Machine-learning estimates, not calculations

Task: estimate the surrogate HSE06 result for vacancy-mediated Ta diffusion on the C sublattice in 4H-silicon carbide (q=+1).
Answer: migration barrier 5.65 eV

Task: estimate the estimated HSE06 result for interstitial Br diffusion in rutile tin dioxide (q=-1).
Answer: migration barrier 0.4 eV

Q: What does estimated r2SCAN give for vacancy-mediated Sr diffusion on the Sc sublattice in bixbyite scandium oxide (q=-4)?
A: The migration barrier is 2.66 eV.

Task: estimate the ML-r2SCAN result for interstitial Fe diffusion in zinc-blende gallium arsenide (q=+3).
Answer: migration barrier 0.82 eV

Task: estimate the ML-predicted HSE06 result for vacancy-mediated La diffusion on the Zn sublattice in zinc-blende ZnTe (q=-1).
Answer: migration barrier 1.66 eV

Task: estimate the ML-predicted HSE06 result for interstitial Se diffusion in rock-salt magnesium oxide (q=+2).
Answer: migration barrier 1.53 eV